Estimates, from a fitted model

# ML-estimated stiffness coefficient C12 [GPa]; ML-estimated thermal conductivity λ [W/(m K)]; ML-estimated bulk modulus [GPa]; ML-estimated melting point [K]
Cs0.85K0.15I: 7.0 0.70 12 849
Al0.8Nb3.16Co3.16W0.88: 150 11.3 220 1715
Li0.9Cs0.1AlF4: 34.1 3.88 60 960
YNi2B2O: 125 19.9 190 1880
Ga3Si2As3O16: 30.0 4.85 47 1216
Li2TiSi4O11: 40.0 3.23 80 1342
BiDyO8P2: 32.6 2.04 90 1502
MoNbTi: 133 28.3 180 2143
Zr(WS4)2: 24.5 2.29 25 1145
MnTe2O4: 47.0 2.37 47 1096
Fe2.925Sr0.081Mg0.069Al1.9Ti2.25Si0.75O12: 131 2.79 170 1675
Ni3.04Al0.704Si0.176Ta0.08: 153 17.4 190 1544
Nb0.79V0.21: 121 25.5 160 2173
ZrFe6Al6: 67 9.9 150 1613
NaEuO2: 49.4 4.92 90 1932
Ba0.2Sr0.8O: 49.3 2.80 90 2412
TeS2: 8.7 1.79 16 567
Ca0.12Al1.98Mn1.73Co0.7Fe0.47Si3O12: 113 4.15 180 1663
TiGeO4: 130 4.97 220 1575
Cs3Te2I11: 9.5 0.443 12 788
La0.11Gd0.89: 24.4 6.4 35 1434
CsRbCl2: 7.9 0.92 17 895
K3Rb3H2I2Cl6: 10.8 0.64 15 650
Rh1.08Ge0.5Sn0.5: 129 10.8 160 1527
BaCl0.85Br0.15F: 27.1 1.55 45 1257
AgGd4F13: 68 1.53 90 1269
Fe0.0282Mn0.9118O: 119 6.8 150 1943
Mg0.99Mn0.01O2H2: 42.6 15.7 41 1013
Cr4N: 129 8.9 220 1733
Pt1.22Se1.3S0.7: 60 5.6 61 1245
CuPt4: 218 52 250 1627
LuO: 64 26.0 170 2809